Estimated by a model fitted to DFT

{"compound": "h-boron nitride", "system": "substitutional zirconium impurity at the boron site adjacent to interstitial copper", "method": "surrogate DFT-HSE06", "E_b for neutral defects (positive means attraction) [eV]": 2.45}
{"compound": "baddeleyite-type hafnium oxide", "system": "substitutional indium impurity at the hafnium site adjacent to a substitutional yttrium impurity at the hafnium site", "method": "ML-predicted DFT-HSE06", "remark": "shallow levels aren't counted", "(+1/0) donor level above the valence band [eV]": 0.28}
{"compound": "bulk 2H-tungsten diselenide", "space_group": "P6₃/mmc, No. 194", "system": "diffusion of interstitial gold, charge state -1", "method": "ML-estimated DFT-r2SCAN", "migration barrier [eV]": 1.14}
{"compound": "rutile titanium dioxide", "space_group": "P4₂/mnm, No. 136", "system": "diffusion of interstitial tungsten, charge state +2", "method": "ML-DFT-r2SCAN", "migration barrier [eV]": 1.82}
{"compound": "SiC", "space_group": "F-43m", "system": "As migration by the vacancy mechanism, 3C, on C's site, paired with a vacancy of C, charge -2", "method": "surrogate DFT-HSE06", "migration barrier [eV]": 4.1}
{"compound": "AlN (aluminum nitride)", "system": "substitutional iron impurity at the aluminum site adjacent to a substitutional scandium impurity at the aluminum site", "method": "estimated DFT-HSE06", "E_b for Fe_Al[0] + Sc_Al[0] → (Fe_Al-Sc_Al)[0] (positive means attraction) [eV]": 0.05}
{"compound": "m-zirconia", "system": "substitutional beryllium impurity at the zirconium site adjacent to interstitial chromium", "method": "ML-estimated DFT-HSE06", "E_b for neutral defects (positive means attraction) [eV]": 6.22}
{"compound": "HfZrO4", "space_group": "Pc", "system": "Na on Hf's site next to Sr on Hf's site, an ordered alloy", "method": "ML-estimated DFT-HSE06", "E_b for Na_Hf[0] + Sr_Hf[0] → (Na_Hf-Sr_Hf)[0] (positive means attraction) [eV]": 1.08}
{"compound": "GeO2", "space_group": "P3121", "system": "C migration by the interstitial mechanism, α-quartz, charge +2", "method": "ML-DFT-r2SCAN", "migration barrier [eV]": 1.23}
{"compound": "zircon-type ZrSiO₄", "space_group": "I4₁/amd, No. 141", "system": "vacancy-mediated carbon diffusion on the oxygen sublattice, charge state -2", "method": "ML-DFT-HSE06", "migration barrier [eV]": 4}
{"compound": "hexagonal La2O3", "space_group": "P-3m1", "system": "Ge on La's site next to Zn on La's site", "method": "ML-estimated DFT-HSE06", "E_b for Ge_La[-1] + Zn_La[-1] → (Ge_La-Zn_La)[-2] (positive means attraction) [eV]": 0.29}
{"compound": "theta-alumina", "space_group": "C2/m, No. 12", "system": "substitutional cadmium impurity at the aluminum site adjacent to interstitial hydrogen", "method": "estimated DFT-HSE06", "E_b for Fermi energy at mid-gap (positive means attraction) [eV]": 0.94}